Values estimated by a neural network (not calculations).

When tetragonal Ag$_3$InO$_2$Ru$_4$ (space group P$\bar{4}$m2) is calculated with ML-r2SCAN, the elastic constant (C44) is 51.5 GPa.
When CuAg2 (space group P-62m) is calculated with ML-r2SCAN, the elastic constant (C44) is 31.8 GPa.
We ran ML-r2SCAN on tetragonal AlNb (space group I4$_1$md) and found that its elastic constant (C44) is 100.4 GPa.
We ran ML-r2SCAN on tetragonal Nb$_4$Pd$_3$S (space group P4/mmm) and found that its elastic constant (C44) is 82.5 GPa.
When monoclinic Ba$_2$NO$_6$Zn (space group C2/m) is calculated with ML-r2SCAN, the elastic constant (C44) is 22.5 GPa.
When KGdSnTe4 (space group P21) is calculated with ML-r²SCAN+rVV10 and HSE06, the elastic constant (C44) is 10.1 GPa.
When Li2Y3CoC3 (space group P42/mmc) is calculated with ML-r2SCAN, the elastic constant (C44) is 42.7 GPa.
We ran ML-r²SCAN+rVV10 on rhombohedral AcAsLaS (space group R3m) and found that its elastic constant (C44) is 62.0 GPa.